Surrogate-model predictions

Formula & Functional & Remark & Result \\
\hline
tungsten (110)/rutile-type tin dioxide (110) & ML-r²SCAN+rVV10 & this method failed a lab check: a work of adhesion's change between two substrates & work of interfacial separation per unit area 2.48 J/m2 \\
ruthenium aluminide (111) (Pm$\bar{3}$m)/dysprosium (0001) (P6$_3$/mmc) interface & ML-r²SCAN+rVV10 & - & interface separation energy 4.22 J/m2 \\
Pna21 ZnSiN2(100) on P63mc GaN(10-10) & ML-r²SCAN+rVV10 & - & interface separation energy 3.97 J/m2 \\
Na(110) on Pd-ended PdCoO2(0001) (delafossite structure) & ML-r²SCAN+rVV10 & this method has passed no lab check, and failed one on pairs that react & work of interfacial separation per unit area 1.87 J/m2 \\
Y(0001) on Al-ended LiAlO2(101) (γ-LiAlO2 structure) & ML-r²SCAN+rVV10 & this method failed a lab check: a work of adhesion's change between two substrates & work of interfacial separation per unit area 2.54 J/m2 \\
dihafnium silicide (101) (I4/mcm)/RbHoSe$_2$ (10$\bar{1}$1) (R$\bar{3}$m) interface & ML-r²SCAN+rVV10 & this method failed a lab check: work of separation & interface separation energy 1.11 J/m2 \\
niobium nitride (10$\bar{1}$2) (P$\bar{6}$m2)/SrZn$_2$P$_2$ (10$\bar{1}$1) (P$\bar{3}$m1) interface & ML-r²SCAN+rVV10 & this method failed a lab check: work of separation & interface separation energy 1.74 J/m2 \\
sodium telluride (110) (Fm$\bar{3}$m)/rubidium auride (110) (Pm$\bar{3}$m) interface & ML-r²SCAN+rVV10 & - & interface separation energy 0.4 J/m2 \\
I4/mmm TiGa3(101) on Pbcm PbO(100) & ML-r²SCAN+rVV10 & this method failed a lab check: work of separation & interface separation energy 0.47 J/m2 \\
nickel monoaluminide (110) (Pm$\bar{3}$m)/gallium phosphide (110) (F$\bar{4}$3m) interface & ML-r²SCAN+rVV10 & this method failed a lab check: work of separation & interface separation energy 1.47 J/m2 \\
molybdenum (110)/K2NiF4-type strontium orthotitanate (001) & ML-r²SCAN+rVV10 & this method failed a lab check: a work of adhesion's change between two substrates & work of interfacial separation per unit area 1.32 J/m2 \\
VIr$_3$ (111) (Pm$\bar{3}$m)/niobium carbide (100) (Fm$\bar{3}$m) interface & ML-r²SCAN+rVV10 & - & interface separation energy 3.21 J/m2 \\
Pbcn Mo2C(111) on P-421m BaS3(001) & ML-r²SCAN+rVV10 & this method failed a lab check: work of separation & interface separation energy 2.56 J/m2 \\
lanthanum (001)/Sc-terminated aluminium diboride-type scandium diboride (11$\bar{2}$1) & ML-r²SCAN+rVV10 & this method has passed no lab check, and failed one on pairs that react & work of interfacial separation per unit area 1.88 J/m2 \\
titanium nitride (100) (Fm$\bar{3}$m)/osmium (10$\bar{1}$0) (P6$_3$/mmc) interface & ML-r²SCAN+rVV10 & - & interface separation energy 3.08 J/m2 \\
Fm-3m CoSi2(110) on Cmcm ScSi(010) & ML-r²SCAN+rVV10 & - & interface separation energy 2.57 J/m2 \\